Neither calculated nor measured, every value below is a machine-learned model's estimate of what the named method would find. Some random noise has been added.

The ML-predicted r²SCAN interfacial work of separation for a film of Os(0001) on B-type pentoxide-type Nb$_2$O$_5$(111) with 1.4e15 chromium atoms per square centimetre at the interface (remark: not checked against measurements) is 2.84 J/m^2.
ML-predicted r²SCAN | an overlayer of TiN(001) on FeB-type TiB(210) with 10.2 atoms/nm² of carbon at the buried interface (remark: not checked against measurements) | separation energy per unit area (after relaxation, impurity kept on the side that minimizes the energy) | 0.29 J/m^2
Within ML-predicted r2SCAN+rVV10, the relaxed work of separation for the Nb(110)-on-YB-terminated aluminium diboride-type YB$_2$(11$\bar{2}$1) interface carrying 4.2e14 atoms/cm² of chlorine (remark: this method has passed no lab check, and failed one on pairs that react) comes to 2.0 J/m^2.
Evaluating the relaxed separation work (lower of the values for leaving the impurity on the film or on the substrate) for the Mg(0001)-on-bixbyite-type Sc$_2$O$_3$(110) interface carrying boron at a coverage of 0.73 ML (remark: this method failed a lab check: a work of adhesion's change between two substrates) with ML-predicted r2SCAN+rVV10 gives 1.20 J/m^2.
Density functional theory with ML-predicted r²SCAN puts the impurity-modified work of separation for the interface between Ag(001) and HfO$_2$(210) (polar orthorhombic hafnia type) containing 0.64 ML of silicon (remark: not checked against measurements) at 0.7 J/m^2.
The relaxed separation work (lower of the values for leaving the impurity on the film or on the substrate) obtained with ML-predicted r²SCAN for the Rh(111)/orthorhombic perovskite-type LaScO$_3$(001) junction incorporating 8.6 atoms of aluminum per square nanometre (remark: not checked against measurements) is about 1.5 J/m^2.
Method: ML-predicted r²SCAN; property: work of separation; structure: rutile-type MgF$_2$(100) coated with Ga(010), with 6.3 atoms/nm² of carbon at the boundary (remark: not checked against measurements); value: 0.38 J/m^2.
For the In(101)/B-type pentoxide-type Ta$_2$O$_5$(111) stack with 9.0e14 atoms/cm² of sulfur between the layers (remark: not checked against measurements), the relaxed work of separation expected from ML-predicted r²SCAN is 0.0 J/m^2.
ML-predicted r²SCAN puts the relaxed work of separation (impurity left on the energetically preferred surface) for Ti-terminated aluminium diboride-type TiB$_2$(0001) covered first with oxygen at 2/3 monolayer coverage and then with Al(111) (remark: not checked against measurements) at 1.6 J/m^2.
